| crystal | symmetry | case | method | remark | formation energy for EF in the middle of the band gap [eV] |
|---|---|---|---|---|---|
| monoclinic C6H13O3PSe | Cc, #9 | P-site vacancy, Δμ at the growth limit of lowest defect ΔHf | ML-r2SCAN with HSE06 band edges | further charges may be stable | 4.07 |